Estimated by a model fitted to DFT

β-Ga2O3, Ag_Ga-B_Ga complex by ML-HSE06 -> binding energy (positive if they attract) (between neutral defects) 0.66 eV
4H-SiC, Al on C's site next to B on C's site by ML-HSE06 -> pair binding energy at total charge +2 1.26 eV
baddeleyite (ZrO2), substitutional Ga on the O sublattice next to a Ga atom occupying a Zr site by surrogate HSE06 (remark: shallow levels aren't counted) -> thermodynamic +2/0 level above the valence band 3.02 eV
diamond cubic Si, Ag on Si's site next to Al on Si's site by ML-predicted HSE06 -> Fermi-level-dependent binding energy at mid-gap 0.8 eV
monoclinic hafnia (space group No. 14), vanadium interstitial neighboring a Mg dopant on a Hf site by surrogate HSE06 -> binding energy for neutral pair from neutral constituents (energy cost of separating the pair) 6.48 eV
alpha-Al2O3 (space group R-3c), P_Al-P_Al pair by surrogate HSE06 -> complex binding energy for total charge +2 1.36 eV
diamond-cubic Ge, Mg_Ge-O_i complex by surrogate HSE06 -> binding energy (positive if they attract) (Mg_Ge(-2) + O_i(0) → Mg_Ge–O_i(-2)) 0.31 eV
α-quartz silica (space group P3_221), F incorporated on the O sublattice neighboring interstitial vanadium by ML-estimated HSE06 -> pairing energy (neutral defects, positive = bound) 3.01 eV
bulk hexagonal BN, Si substituting for N immediately neighbouring Re on the B sublattice by estimated HSE06 (remark: shallow levels aren't counted) -> 0/-1 ionization level above the VBM 4.45 eV
wurtzite GaN, nearest-neighbor pair of Sc at a Ga site and substitutional N on the Ga sublattice by ML-HSE06 (remark: shallow levels aren't counted) -> ε(+2/+1) above the valence band maximum 0.8 eV
B1 MgO, Sc on Mg's site next to Se on O's site by surrogate HSE06 (remark: shallow levels aren't counted) -> location of ε(+3/+2) above the valence band edge 0.32 eV
CaF2 (space group Fm-3m), single Ni interstitial paired with the K_i defect at nearest-neighbour distance by ML-HSE06 (remark: shallow levels aren't counted) -> transition level below conduction band (+3/+2) 6.35 eV
rutile GeO2 (space group P42/mnm), vacancy on the O sublattice and the Mn-on-Ge substitution on neighbouring sites by estimated HSE06 (remark: shallow levels aren't counted) -> location of ε(+3/+2) above the valence band edge 0.4 eV
AlN, Hf interstitial in the +1 charge state, wurtzite by ML-r2SCAN -> migration barrier 1.64 eV
ZnTe (space group F-43m), Mg_Zn substitution next to a Na_Zn substitution by estimated HSE06 -> fixed-charge binding energy (q = -1) 0.02 eV
MoS2, Sb atom at an interstitial site in charge state +1, bulk 2H by surrogate r2SCAN -> kinetic barrier to long-range diffusion 0.94 eV
zinc-blende GaAs (space group F-43m), substitutional Ti on the Ga site immediately neighbouring Sr on the Ga sublattice by ML-predicted HSE06 (remark: shallow levels aren't counted) -> thermodynamic charge transition level (0/-1) from the valence band 1.04 eV
bixbyite In2O3 (space group Ia-3), first-neighbour pair formed by a single La atom replacing In and Si occupying one In site by ML-estimated HSE06 -> binding energy at E_F = the host's own trapped hole's level 0.48 eV
zinc-blende ZnS, extra, interstitial sodium atom beside phosphorus replacing a sulfur atom by ML-predicted HSE06 -> binding energy (positive if they attract) (P_S(0) + Na_i(+1) → P_S–Na_i(+1)) 0.23 eV
zinc-blende GaP (space group F-43m), Ca at a site normally held by Ga directly beside Cl at a site normally held by P by surrogate HSE06 -> binding energy for Ca_Ga(-1) + Cl_P(0) → Ca_Ga–Cl_P(-1) 0.64 eV
BAs (space group F-43m), Sb migration by the interstitial mechanism, zinc-blende, charge -1 by surrogate r2SCAN -> diffusion barrier 1.64 eV
diamond, vacancy-assisted Mo on C sites (with V_C) in charge state 0 by ML-estimated r2SCAN -> migration barrier 8.85 eV